Approximate values from a learned model for possibly hypothetical materials (not simulated directly):

ML-r2SCAN predicts that amorphous TiO<sub>2</sub>–HfO<sub>2</sub>–BaO–La<sub>2</sub>O<sub>3</sub> (48.7 mol% TiO<sub>2</sub>, 28.6 mol% HfO<sub>2</sub>, 16.9 mol% BaO, 5.8 mol% La<sub>2</sub>O<sub>3</sub>) (remark: a learned potential made the glass) has a static dielectric constant of 21.

ML-r2SCAN gives amorphous Al65Hf35 oxynitride with 46% N (remark: a learned potential made the glass) a static dielectric constant of 14.